Properties predicted by machine learning for real and hypothetical materials (not first-principles results):

[ML-r²SCAN+rVV10] monolayer MoS2 contacted by Pd(111): work of separation without relaxation = 1.5 J m⁻²
[ML-r²SCAN on a learned potential's paths] rhombohedral Al6WO12 (R-3), aluminum diffusion via vacancies, ion charge: 2, path: the easiest: migration energy ΔE_m = 2.0 eV
[ML-DFT-r2SCAN] monoclinic La4PdSn (P21/m): electron-phonon resistivity at 300 K = 203 uOhm cm
[ML-DFT-r2SCAN] monoclinic Y3Ca2SbO12 (Pc), (11-3) surface plane: surface energy per unit area = 1.0 J m⁻²
[ML-r²SCAN+rVV10] monolayer TiS3 contacted by Ru(0001): work of separation without relaxation = 3.0 J m⁻²
[ML-r²SCAN+rVV10] Sr2NI (R-3m), (01-12) surface: surface energy per unit area = 0.5 J m⁻²
[ML-r²SCAN+rVV10] trigonal BaSb3 (P3221), (0001) surface plane: surface energy per unit area = 0.5 J m⁻²
[ML-r²SCAN+rVV10] orthorhombic Bi2SiO5(110)/cubic Si(110) junction, lattice match 3 (remark: this method failed a lab check): work of interfacial separation = 2.0 J m⁻²
[ML-DFT-r2SCAN] Zr2Zn3Cu5Si6Ni (Cmmm), (100) surface: workfunction = 4.7 eV
[ML-DFT-r2SCAN] orthorhombic Sr9La3Zn8Ge16 (Immm): shear modulus of elasticity = 41 GPa
[ML-r²SCAN+rVV10] AlAs (P63mc), As and Al on each other's sites, charge: 0: site-exchange energy for two neighboring atoms = 3.4 eV
[ML-r²SCAN with HSE06 band edges] ZrIr2 deposited on ZnO(0001) (remark: this method failed a lab check): φ_Bn = -0.7 eV
[an ML model of the study of adsorption in HSE06+D4 (starting from r²SCAN's structures)] trigonal BiAlIrO6 (P-31c), (10-12) surface plane: HSE06-D4 E_ad of H = -2.1 eV
[ML-DFT-r2SCAN] orthorhombic Lu2SnO5 (Pnma), temperature: 300: lattice contribution to the thermal conductivity at 300 K (directional average, single isotope per element, r2SCAN + BTE) = 5 W/m-K
[ML-DD-RSH-CAM] tetragonal CaAlBi3O7 (P-42m): estimated energy band gap = 3.4 eV
[ML-r²SCAN with HSE06 band edges] orthorhombic Sr2Al2O5 (Ima2), strontium-site vacancy, defect formation energy minimized over growth conditions (remark: further charges may be stable): formation energy ΔE_f with the Fermi level at the center of the bandgap = 0.6 eV
[an ML model of a learned potential] As21Sb3Te42Se34 glass (at.%): density = 5.1 g/cm3
[ML-DFT-r2SCAN] CaPd2Si2 (I4/mmm): shear modulus of elasticity = 47 GPa
[ML-DFT-r2SCAN] monoclinic Rb3Cr4Te4AsS3 (C2/m): shear modulus of elasticity = 19 GPa
[ML-RPBE] monoclinic Hf2NiSn (P21/m), (10-1) surface plane: RPBE ΔE_ads(*H) = -0.6 eV
[ML-DFT-r2SCAN] Ca3ThMg2Ni5Sn (C2/m): incompressibility = 62 GPa
[ML-DFT-r2SCAN] HfO2 covered by Ti3Hf (remark: a learned potential made the glass; this method failed a lab check): gate electrode EWF = 3.5 eV
[ML-r²SCAN, quasi-harmonic to first order] cubic CuV4Se8 (F-43m): direction-averaged linear expansion coefficient α_L(300 K) computed with the r2SCAN functional = 12 10⁻⁶/K
[ML-DFT-r2SCAN] HfO2 covered by crystalline Ti3WTa4 (remark: a learned potential made the glass; this method failed a lab check): gate electrode EWF = 3.7 eV
[ML-DFT-HSE06] orthorhombic Ba3NbAs3O (Pnma), (211) surface plane, from the bulk band edges: ionization energy = 3.7 eV
[ML-r²SCAN+rVV10] monoclinic Sr2CaSiCl2 (C2/m): estimated energy band gap = 0.5 eV
[ML-r²SCAN+D3] amorphous As31Sb14Ga4Se37Te14 (remark: a learned potential made the glass): formation energy = -0.1 eV per atom
[ML-DFT-r2SCAN] Ni67Zr29Al4 glass (at.%) (remark: a learned potential made the glass): formation energy = -0.3 eV per atom
[ML-r²SCAN with HSE06 band edges] Zr3Si2 deposited on AlGaN2(10-10) (remark: this method failed a lab check): φ_Bn = 1.5 eV
[ML-r²SCAN+rVV10 with HSE06 band edges] monolayer WSi2N4 on TiC(100) (remark: this method failed a lab check): φ_Bn = 1.4 eV
[ML-DFT-r2SCAN] tetragonal Rb4Ca3F10 (I4/mmm), (001) surface plane: ionization energy = 6.9 eV
[ML-r²SCAN+rVV10] cubic CoSi2(110)/perovskite NdGaO3(100) junction (remark: this method failed a lab check): work of interfacial separation = 1.9 J m⁻²